Estimated by a model fitted to DFT

Al$_5$C$_3$N(0001) grown on InGaO$_3$(0001) by surrogate r2SCAN+rVV10 → work of separation 1.3 J/m2
SrTl(111) grown on YPt$_3$(111) by surrogate r2SCAN+rVV10 → work of separation 2.7 J/m2
I41/amd WB(001) on Fm-3m SrSe(100) by surrogate r2SCAN+rVV10 (remark: this method failed a lab check: work of separation) → work of separation 1 J/m2
silicon ditelluride (0001) grown on CuMnAs(001) by surrogate r2SCAN+rVV10 → work of separation 1.6 J/m2
zirconium(0001) grown on SrGa$_2$Te$_4$(010) by surrogate r2SCAN+rVV10 (remark: this method failed a lab check: work of separation) → work of separation 1.4 J/m2
erbium arsenide (100) grown on lanthanum lutetium oxide (001) by surrogate r2SCAN+rVV10 (remark: this method failed a lab check: work of separation) → work of separation 1.2 J/m2
platinum silicide (011) grown on YPt$_3$(100) by surrogate r2SCAN+rVV10 → work of separation 4 J/m2
copper monotelluride (001) grown on sodium fluoride (100) by surrogate r2SCAN+rVV10 (remark: this method failed a lab check: work of separation) → work of separation 0.2 J/m2
titanium digermanide (010) grown on FeNi$_3$(110) by surrogate r2SCAN+rVV10 → work of separation 3.6 J/m2
Pt$_3$Si(11$\bar{1}$) grown on PrHg(111) by surrogate r2SCAN+rVV10 → work of separation 3.5 J/m2
dititanium oxide (10$\bar{1}$0) grown on beryllium silicon nitride (010) by surrogate r2SCAN+rVV10 (remark: this method failed a lab check: work of separation) → work of separation 3.3 J/m2
Cmcm LaRh(010) on Cmmm Nb5B6(010) by surrogate r2SCAN+rVV10 → work of separation 2.8 J/m2